ML estimates for materials that may not exist.

Crystal & Theory & Remark & Band offset VBM(first layer) − VBM(second layer) [eV] \\
\hline
LaScO3/SrHf0.25Ti0.75O3 on Sr0.5Pb0.5Zr0.25Ti0.75O3(001) & an ML model of a dielectric-dependent hybrid + spin-orbit coupling & this method failed a lab check & -0.05 \\
β-Al₁.₂₅In₀.₂₅Ga₀.₅O₃/β-(Al₀.₁₂₅Ga₀.₈₇₅)₂O₃ heterojunction grown on β-AlGaO₃(−201) & an ML model of a dielectric-dependent hybrid + spin-orbit coupling & this method failed a lab check & -0.04 \\
β-Ga2O3/β-Al0.25Ga1.75O3 on β-Al0.5In0.5GaO3(−201) & an ML model of a dielectric-dependent hybrid + spin-orbit coupling & this method failed a lab check & 0.01 \\
β-(Al₀.₇₅Ga₀.₂₅)₂O₃/β-Al₁.₂₅In₀.₅Ga₀.₂₅O₃ heterojunction grown on β-Al₀.₇₅Ga₁.₂₅O₃(010) & an ML model of a dielectric-dependent hybrid + spin-orbit coupling & this method failed a lab check & -0.03 \\
La₀.₅Y₀.₅InO₃/LaScO₃ heterojunction grown on LaInO₃(001) & an ML model of a dielectric-dependent hybrid + spin-orbit coupling & this method failed a lab check & 0.10 \\
Ba₀.₅Sr₀.₅ZrO₃/BaZrO₃ heterojunction grown on SrHf₀.₇₅Ti₀.₂₅O₃(001) & an ML model of a dielectric-dependent hybrid + spin-orbit coupling & this method failed a lab check & -0.06 \\
KTa₀.₂₅Sb₀.₇₅O₃/YScO₃ heterojunction grown on Ba₀.₅Pb₀.₅TiO₃(001) & an ML model of a dielectric-dependent hybrid + spin-orbit coupling & this method failed a lab check & -0.67 \\
KNbO₃/Sr₀.₅Ca₀.₅ZrO₃ heterojunction grown on KNbO₃(001) & an ML model of a dielectric-dependent hybrid + spin-orbit coupling & this method failed a lab check & 0.48 \\
β-Al₁.₂₅In₀.₂₅Ga₀.₅O₃/β-(Al₀.₁₂₅Ga₀.₈₇₅)₂O₃ heterojunction grown on β-Ga₂O₃(001) & an ML model of a dielectric-dependent hybrid + spin-orbit coupling & this method failed a lab check & -0.22 \\
β-(In₀.₁₂₅Ga₀.₈₇₅)₂O₃/β-(Al₀.₃₇₅Ga₀.₆₂₅)₂O₃ heterojunction grown on β-Al₀.₅In₀.₂₅Ga₁.₂₅O₃(010) & an ML model of a dielectric-dependent hybrid + spin-orbit coupling & this method failed a lab check & -0.07 \\
β-(Al₀.₇₅In₀.₂₅)₂O₃/β-Al₁.₂₅In₀.₅Ga₀.₂₅O₃ heterojunction grown on β-Ga₂O₃(010) & an ML model of a dielectric-dependent hybrid + spin-orbit coupling & this method failed a lab check & -0.09 \\
AgSbO₃/SrZr₀.₂₅Sn₀.₇₅O₃ heterojunction grown on CaHfO₃(001) & an ML model of a dielectric-dependent hybrid + spin-orbit coupling & this method failed a lab check & 1.27 \\